Estimates, from a fitted model

Columns: ML-estimated refractive index; ML-estimated shear modulus [GPa]
Li3LuV2Te2O14 | 1.88 37
KZnCl2.91Br0.09 | 1.61 8
LiC2Si | 2.37 43
K<sub>2</sub>CuCl<sub>1.4</sub>Br<sub>2.6</sub> | 1.84 6.9
Li<sub>3</sub>Ti<sub>3</sub>Ga<sub>3</sub>PbO<sub>13</sub> | 2.18 59
Sm<sub>3</sub>NbO<sub>7</sub> | 2.12 74
BaNb<sub>4</sub>AgBi<sub>7</sub>O<sub>22</sub> | 2.48 41
KNaSeO4 | 1.52 17